Rough figures, taken from calculations and perturbed at random

Crystal	Space group	Case	Functional	Remark	Result
corundum (Al₂O₃)	-	magnesium atom occupying an aluminum lattice site complexed with a zinc atom occupying an aluminum lattice site	approximate HSE	-	complex binding energy for Mg_Al× + Zn_Al× -> (Mg_Al–Zn_Al)× (energy cost of separating the pair) 0.47 eV
o-HfO₂	Pca2₁	titanium atom occupying a hafnium lattice site complexed with a missing hafnium atom	approximate HSE	Ti_Hf–v_Hf(-4) may not be converged; Ti_Hf–v_Hf can rearrange into a lower defect; v_Hf(-4) may not be converged; v_Hf can rearrange into a lower defect	complex binding energy for EF = Ev + Eg/2 (energy cost of separating the pair) 0.47 eV